# Properties predicted by machine learning for real and hypothetical materials

| Formula | Space group | Functional | Remark | Result |
|---|---|---|---|---|
| perovskite YScO$_3$(100) deposited on orthorhombic PdS$_2$(001) | - | ML-r2SCAN+rVV10 | this method failed a lab check | ideal work of separation 0.5 J/m2 |
| hexagonal PdSrSi$_3$O$_9$ | P-6c2 | ML-r2SCAN, quasi-harmonic to first order | - | mean linear thermal expansion coefficient at 300 K from r2SCAN 3 ×10⁻⁶ K⁻¹ |
| stack with a mixed oxide of tin (75%) and tantalum (25%) between amorphous SiO$_2$ and amorphous HfO$_2$ | - | ML-r2SCAN | a learned potential made the glass; this method failed a lab check; the HfO2 is largely crystalline | change in threshold voltage -0.09 V |
| amorphous aluminum tantalum titanium silicon oxide (Ta/(Al+Ta+Ti+Si) = 0.26, Ti/(Al+Ta+Ti+Si) = 0.25, Si/(Al+Ta+Ti+Si) = 0.09) | - | ML-r2SCAN+rVV10 | a learned potential made the glass | energy of formation from the elements -3.1 eV per atom |